Learned estimates of DFT results for known or invented materials (not simulated directly):

According to ML-HSE06, BaMoO₄ in No. 14 has a refr. index of 1.8. At the ML-r2SCAN+U and HSE06 level, BaCo2(TiO4)2 in R-3 shows a refr. index of 2.1. According to ML-r²SCAN, Bi2CaPtO6 in P21/c has a refr. index of 2.5. At the ML-HSE06 level, Mg₂Sn₂As₃P in No. 5 shows a refr. index of 3.0. At the ML-HSE06 level, Zn₃Ga₂S₆ in No. 146 shows a refr. index of 2.3. At the ML-r2SCAN, of the electrons alone, at long wavelengths level, AsS₂ in No. 14 shows a refr. index of 2.7. At the ML-r²SCAN level, CuMnInTe₃ in No. 8 shows a refr. index of 3.1. At the ML-HSE06 level, C₁₄H₈CuF₄N₄O₄ in No. 2 shows a refr. index of 1.64. According to ML-r²SCAN, Rb2CrO4 in Pnma has a refr. index of 1.64. According to ML-HSE06, YbNbO4 in C2/c has a refr. index of 2.1. According to ML-HSE06, La₂YSbO₇ in No. 74 has a refr. index of 2.0. According to ML-r2SCAN and r2SCAN+rVV10, RhSF in No. 156 has a refr. index of 2.9. At the ML-HSE06 level, Cs2ZnCl4 in Cmce shows a refr. index of 1.63. At the ML-r2SCAN, of the electrons alone, at long wavelengths level, YTaO4 in P2/c shows a refr. index of 2.1. According to ML-HSE06, Sr₂MgAlN₃ in No. 1 has a refr. index of 2.2. At the ML-HSE06 level, K₃F₈ in No. 14 shows a refr. index of 1.47. According to ML-HSE06, NdPaSiO₆ in No. 8 has a refr. index of 1.9. According to ML-HSE06, Cs2Rb2TcMoCl12 in P-1 has a refr. index of 1.7. At the ML-HSE06 level, AgLiIn₂S₄ in No. 82 shows a refr. index of 2.3. At the ML-r2SCAN+U and HSE06 level, langbeinite-type Rb₂Mn₂(SO₄)₃ shows a refr. index of 1.57. According to ML-PBEsol+U, Fe₄GeO₈ in No. 12 has a refr. index of 2.4. At the ML-HSE06, of the electrons alone, at long wavelengths level, GdSc3O6 in Pc shows a refr. index of 2.1. According to ML-HSE06, Mg₂AlO₂(BO₃) in No. 55 has a refr. index of 1.7. At the ML-HSE06 level, CuMn₂AlSe₄ in No. 121 shows a refr. index of 2.4.